Rough figures, taken from calculations and perturbed at random

Formula  Space group  Case  Functional  Remark  Result
monoclinic HfO2  P21/c  W_Hf-O_i complex  approximate HSE06  -  ε(0/-1) referenced to the valence band edge 3.55 eV
α-quartz SiO2  -  C on the O site next to Sn on the Si site  approximate HSE06  -  location of ε(0/-1) above the valence band edge 4.34 eV
zinc-blende ZnS  -  first-neighbour pair formed by the V_Zn defect and Cl substituting for S  approximate HSE06  the host may rearrange around Cl_S–v_Zn(+1)  +1/-1 level, VBM-referenced 0.1 eV
2H-MoS2  P63/mmc  nearest-neighbor pair of a missing sulfur atom and selenium substituting for sulfur  approximate HSE06  Se_S–v_S(-1) has its parts in two layers; at or just beyond a band edge in HSE06  -1/-2 ionization level above the VBM 1.83 eV
Hf0.5Zr0.5O2 in hafnia's polar orthorhombic form, with Hf and Zr in alternate (001) planes  -  substitutional Al on the Zr site in the first coordination shell of substitutional Ta on the Hf site  approximate HSE06  the host may rearrange around Al_Zr–Ta_Hf(+2)  transition level above valence band (+2/+1) 0.52 eV
hexagonal GaN  -  Ca_Ga-Mn_Ga pair  approximate HSE06  -  (+1/0) level measured from the valence band maximum 0.71 eV
sapphire (Al2O3)  -  N_O substitution beside a Hf_Al substitution  approximate HSE06  -  0/-1 charge-state transition energy above the VBM 7.13 eV
HfSiO4  I41/amd  N atom occupying an O site  approximate HSE06  -  transition level above valence band (+2/+1) 1.24 eV
monoclinic ZrO2  -  Ca on Zr's site next to Sr on Zr's site  approximate HSE06  the host may rearrange around Ca_Zr–Sr_Zr(+1); a lower state of Ca_Zr–Sr_Zr(+1) may be missing; the host may rearrange around Ca_Zr–Sr_Zr(0)  (+1/0) level measured from the valence band maximum 0.67 eV
4H-SiC  -  nearest-neighbour configuration of a single N atom replacing C and one O atom in an interstitial position  approximate HSE06  -  transition level above valence band (+1/-1) 2.18 eV
bulk hexagonal BN  -  H at an interstitial site with an extra H atom between lattice sites as its nearest neighbour  approximate HSE06  H_i–H_i(+2) is lower with its parts further apart  +2/0 thermodynamic level (from VBM) 1.53 eV
wurtzite ZnO  -  Zn vacancy beside S in place of one O atom  approximate HSE06  S_O–v_Zn can rearrange into a lower defect  ε(+1/0) above the valence band maximum 1.09 eV
cubic diamond (C)  -  P in place of one C atom beside a P_C substitution  approximate HSE06  P_C–P_C(0) has rearranged away from the named sites; the host may rearrange around P_C–P_C(0); P_C–P_C(-1) has rearranged away from the named sites; the host may rearrange around P_C–P_C(-1)  location of ε(0/-1) above the valence band edge 3.78 eV
β-Ga2O3  -  S in place of one O atom next to a missing O atom  approximate HSE06  -  energy of the +4/+2 transition above the valence band top 1.6 eV
silicon  -  one Au atom in place of a host Si atom next to Ge substituting for Si  approximate HSE06  -  ε(0/-1) referenced to the valence band edge 0.96 eV